Estimated by a model fitted to DFT

We ran ML-predicted r2SCAN+rVV10 on the Sr(001)/Al-terminated AlB2(0001) interface (remark: this method has passed no lab check, and failed one on pairs that react) and found that its interfacial cleavage energy is 1.41 J m-2.